1. Cu(100)/ML PdSe2 junction: ML-r²SCAN+rVV10 unrelaxed separation energy per unit area 2.01 J m-2